| formula | symmetry | system | method | remark | result |
|---|---|---|---|---|---|
| GaAs(110) covered by Ti2Ga | - | - | ML-DFT (r2SCAN) | - | interface energy 0.53 J/m² |
| Ir(001) bonded to Al-terminated Ti2AlC(0001) | - | - | ML-r2SCAN+rVV10 | this method failed a lab check | work of separation 5.48 J/m² |
| TaHfSi | P4/nmm | - | ML-DFT (r2SCAN) | without LO-TO splitting | highest zone-center phonon frequency 358 cm⁻¹ |
| Si(001) covered by Pd2As, with Pd segregation | - | - | ML-r2SCAN with HSE06 band edges | this method failed a lab check | electron barrier 0.65 eV |
| barium monoxide (BaO) | P6_3/mmc | K(Ba) defect, in the growth limit that most favours this defect | ML-r2SCAN with HSE06 band edges | further charges may be stable | formation energy with Fermi level in mid gap -0.78 eV |
| polonium diiodide (PoI2) | Pnnm | - | ML-DFT (r2SCAN) | - | shear modulus 4.36 GPa |
| V(110)/1L MoSi2N4 contact | - | - | ML-r2SCAN+rVV10 with HSE06 band edges | this method failed a lab check | electron barrier 0.06 eV |
| CdZn3Sc8Hf4N16 | P-1 | - | ML-DFT (r2SCAN) | - | mean electron effective mass 0.65 electron masses |
| I4/m Hf5Te4(110) on F-43m SiC(100), fit 2 | - | - | ML-r2SCAN+rVV10 | this method failed a lab check | work of separation 2.62 J/m² |
| Pd2Sc2Si | P4/mbm | (001)-oriented surface | ML-DFT (r2SCAN) | - | work function 3.46 eV |
| Os(0001) bonded to YVO4(100) | - | - | ML-r2SCAN+rVV10 | this method failed a lab check | work of separation 1.01 J/m² |
| WV2Bi2Rb2O12 | C2/c | (010)-oriented surface | ML-DFT (r2SCAN) | - | ionization potential 6.12 eV |